Estimates, from a fitted model

Columns: ML-estimated bandgap [electronvolts]; ML-estimated highest zone-centre phonon frequency [meV]; ML-estimated total thermal conductivity [W/(m K)]; ML-estimated polycrystalline bulk modulus [GPa]
Ga8Ni2SnAs8Se4, 1.19 37.2 2.3 61
SrHgGe0.95Ti0.05Se4, 2.25 38.9 0.53 36
Cu2H3BrO3, 2.53 365 3.1 38
CdS0.53Se0.47, 2.01 34.2 6.4 57
BCl2NaO3Zn2, 6.17 161 2.6 31
Cs3SbW3O13, 3.43 123 1.1 56
AlAgGe2Se4S2, 2.45 57.3 0.60 33
GaOsS, 1.20 53.7 9 150